Estimates from a network trained on simulations for materials that may not exist:

ML-r2SCAN meta-GGA run on Cu₃As in Pmmn finished: Debye temperature = 270 K
ML-r2SCAN meta-GGA run on ScRuP₂ in Pmn2₁ finished: Debye temperature = 507 K
ML-r2SCAN meta-GGA run on LaY2Al12Fe3 in P-31m finished: Debye temperature = 497 K
ML-r2SCAN meta-GGA run on La₄Si₃Pt in P4/mmm finished: Debye temperature = 230 K
ML-r2SCAN meta-GGA run on Zr5Al2Sn in I4/mcm finished: Debye temperature = 363 K
ML-r2SCAN meta-GGA run on Rh₂PbTe₆ in C2/m finished: Debye temperature = 186 K
ML-r2SCAN meta-GGA run on HfTaNi₄ in Imma finished: Debye temperature = 359 K
ML-r2SCAN meta-GGA run on La₃Sc₈Cd₂₄Cu₄ in P-3m1 finished: Debye temperature = 243 K
ML-r2SCAN meta-GGA run on Pd3Mn8Ga5 in R-3m finished: Debye temperature = 313 K
ML-r2SCAN meta-GGA run on La₂In₃Ni₂Ag in Cm finished: Debye temperature = 226 K
ML-r2SCAN meta-GGA run on Ta₃Ti₉Cu₅Pd₁₀Ru in P4/mmm finished: Debye temperature = 330 K
ML-r2SCAN meta-GGA run on MnPt₁₂In₃ in P4/mmm finished: Debye temperature = 259 K
ML-r2SCAN meta-GGA run on Y₄IrTe in Pnma finished: Debye temperature = 236 K
ML-r2SCAN meta-GGA run on La₆NiAgPd₈Pt₈ in P3m1 finished: Debye temperature = 231 K
ML-r2SCAN meta-GGA run on HoSbSe in Pnma finished: Debye temperature = 264 K
ML-r2SCAN meta-GGA run on ZnBeGe2N4 in I-4 finished: Debye temperature = 721 K
ML-r²SCAN+rVV10 run on BeGa₂Se₃S in R-3m finished: Debye temperature = 286 K
ML-r2SCAN meta-GGA run on HfZnAl in Imma finished: Debye temperature = 417 K
ML-r²SCAN+rVV10 run on Rb₃Fe₄CuTe₂Se₆ in Cmcm finished: Debye temperature = 168 K
ML-r2SCAN meta-GGA run on Mg8Zn2In in Immm finished: Debye temperature = 318 K
ML-r2SCAN meta-GGA run on CaZn₁₁Ga in C2/m finished: Debye temperature = 356 K
ML-r2SCAN meta-GGA run on Y₂PdIn₉ in P4/mmm finished: Debye temperature = 217 K
ML-r²SCAN+U run on CoGa₂V₃(PO₄)₆ in P1 finished: Debye temperature = 549 K
ML-r2SCAN meta-GGA run on Hf5Mg2Ni2Sn3C2 in P3m1 finished: Debye temperature = 352 K